Values estimated by a neural network for possibly hypothetical materials

When CaMg2O7Ti2 (#36) is calculated with ML-r²SCAN, the stiffness coefficient c13 is 108 GPa.
When CuMn3O8Zn2 (#1) is calculated with ML-r²SCAN+U, the stiffness coefficient c13 is 116 GPa.
We ran ML-r²SCAN on Ba9NSn4 (#87) and found that its stiffness coefficient c13 is 15 GPa.
We ran ML-r²SCAN on CoN3Ti4 (#194) and found that its stiffness coefficient c13 is 125 GPa.
When GeIn2La6Rh (#146) is calculated with ML-r²SCAN, the stiffness coefficient c13 is 31 GPa.
We ran ML-r²SCAN+rVV10 on Ag6Ge3Hg3Se7SnTe6 (#2) and found that its stiffness coefficient c13 is 25 GPa.
We ran ML-r²SCAN on BaIn (#166) and found that its stiffness coefficient c13 is 8 GPa.
We ran ML-r²SCAN on Ga3Ho3Ir2Ni (#166) and found that its stiffness coefficient c13 is 102 GPa.